BaLiAl6Ga2B3O18 [P-1] was studied in ML-DFT (r2SCAN), where its average linear thermal expansion coefficient at 300 K equals 4.7 ×10⁻⁶ K⁻¹. Within ML-r2SCAN+U, a (110)-oriented CuGe₂O₄ surface [P4₁22] is found to have an ionisation energy of 5.64 eV. Within ML-r2SCAN+U, strontium chromate [Pnma] is found to have an estimated energy band gap of 3.07 eV. Nb5MnNi2Rh6 [Amm2] was studied in ML-DFT (r2SCAN), where its bulk modulus B0 equals 227 GPa. Within ML-DFT (r2SCAN), an amorphous SiO₂–HfO₂ dielectric stack incorporating a layer of P–Ca–O with cation fractions of 75% P and 25% Ca (remark: a learned potential made the glass; this method failed a lab check; the HfO2 is largely crystalline) is found to have a Vth shift of -0.546 V. Within ML-DFT (r2SCAN), a (101̄)-oriented Nd₂MgZrO₆ surface [P2₁/c] is found to have a surface energy σ of 1.43 J m-2. Within ML-r2SCAN+rVV10 with HSE06 band edges, P42/mnm RuO2(101) on F-43m AlP(110) (remark: this method failed a lab check) is found to have an electron barrier height of 1.04 eV. Within ML-r2SCAN+rVV10 with HSE06 band edges, Ag (111) in contact with Al-ended LiAlO₂ (101) is found to have an electron barrier height of 3.32 eV. tetragonal Ca₄Sb₂O (001) covered by monoclinic As₂Te₃ (001) was studied in ML-r2SCAN+rVV10 with HSE06 band edges, where its hole barrier from As₂Te₃ into Ca₄Sb₂O equals -0.31 eV. Li₁₀MnO₆ [Pc] was studied in ML-r2SCAN+U, where its bulk modulus B0 equals 86 GPa. Sb (0001) in contact with zinc blende-type BN (110) was studied in ML-r2SCAN+rVV10 with HSE06 band edges, where its electron barrier height equals 2.41 eV. P213 RuSi(110) on Fm-3m Li2S(110) was studied in ML-r2SCAN+rVV10 (remark: this method failed a lab check), where its work of separation W_sep equals 1.08 J m-2.